Machine-learning estimates, not calculations

crystal; method; remark; work of separation per unit area [J m-2]
L10 MnPt(001)/tetragonal BaWO4(001) interface; ML-estimated r2SCAN+rVV10; this method failed a lab check: work of separation; 1.02
trigonal SrMg2As2(10-11)/tetragonal Ag4SiO4(111) interface; ML-estimated r2SCAN+rVV10; -; 1.52
fcc Au(110)/cubic CoAl2O4(100) interface; ML-estimated r2SCAN+rVV10; this method failed a lab check: work of separation; 1.24
CsCl-type LiTl(100)/hexagonal Nb5N6(10-12) interface; ML-estimated r2SCAN+rVV10; -; 2.03
P6/mmm NbB2(0001) on Pm-3m Sr3BiN(110); ML-estimated r2SCAN+rVV10; this method failed a lab check: work of separation; 1.34
Pm-3m YZn(110) on I4/mmm TiAl3(112); ML-estimated r2SCAN+rVV10; -; 2.64
cubic HoTl(110)/hexagonal Ta4AlC3(0001) interface; ML-estimated r2SCAN+rVV10; -; 3.1
fcc Au(111)/orthorhombic Pt3Ge2(100) interface; ML-estimated r2SCAN+rVV10; -; 2.63